1. CsSbTeO6 in Imma, orthorhombic, neutral O vacancy (VO): ML-HSE06 net magnetic moment of the vacancy supercell relative to the pristine supercell -0.002 μB
2. Mn5V4O12 in C2/c, neutral O vacancy: ML-r2SCAN+U net magnetic moment of the vacancy supercell relative to the pristine supercell 0.000 μB
3. RbSbSe2 in P21/c, monoclinic, neutral Se vacancy (VSe): ML-r2SCAN net magnetic moment of the vacancy supercell relative to the pristine supercell 0.000 μB
4. CaZn3S4 in P3m1, trigonal, neutral S vacancy (VS): ML-r2SCAN net magnetic moment of the vacancy supercell relative to the pristine supercell 0.001 μB
5. ordered Hf0.5Zr1.5N in Amm2, orthorhombic, neutral N vacancy (VN): ML-r2SCAN net magnetic moment of the vacancy supercell relative to the pristine supercell 0.003 μB
6. BiCrS2 in R-3m, rhombohedral, neutral S vacancy (VS): ML-r2SCAN+rVV10 net magnetic moment of the vacancy supercell relative to the pristine supercell 0.015 μB
7. Ti4TeSeS in R-3m, rhombohedral, neutral S vacancy (VS): ML-r2SCAN net magnetic moment of the vacancy supercell relative to the pristine supercell 0.006 μB
8. Co2TaO6 in P42/mnm, tetragonal, neutral O vacancy (VO): ML-r2SCAN net magnetic moment of the vacancy supercell relative to the pristine supercell -0.024 μB
9. Hf3AuN in Cmc21, orthorhombic, neutral N vacancy (VN): ML-r2SCAN net magnetic moment of the vacancy supercell relative to the pristine supercell 0.000 μB
10. Ba2GeO4 in Pna21, neutral O vacancy: ML-r2SCAN net magnetic moment of the vacancy supercell relative to the pristine supercell -0.001 μB
11. DyWO4Br in P-1, neutral O vacancy: ML-r2SCAN (remark: 4f moments left out) net magnetic moment of the vacancy supercell relative to the pristine supercell -0.001 μB
12. SrNi3 in P-4m2, neutral Ni vacancy: ML-r2SCAN net magnetic moment of the vacancy supercell relative to the pristine supercell -0.255 μB